Estimates, from a fitted model

For each compound: ML-estimated Debye characteristic temperature [K]; ML-estimated highest Γ-point phonon frequency [wavenumbers]; ML-estimated formation enthalpy per atom [eV atom⁻¹]; ML-estimated Young's modulus [gigapascals]; ML-estimated bulk modulus K [gigapascals]
Cu₃CoZr₆N₆ is 484, 579, -1.3, 276, 200
Sr₃Co is 145, 158, 0.05, 16.8, 16.6
Mn₃Al₀.₆Ge₀.₄ is 415, 351, -0.19, 175, 96
Na₂Ce₂ZrGeC₂O₁₂ is 438, 1324, -2.7, 114, 94
Sc₂Ti₅Pd₂O₅ is 465, 556, -2.4, 200, 176
TbRu₂Ce₂ is 162, 221, -0.38, 57, 75
TaGaTe₂ is 170, 244, -0.46, 60, 42.8
RuBe₂ is 613, 649, -0.35, 281, 206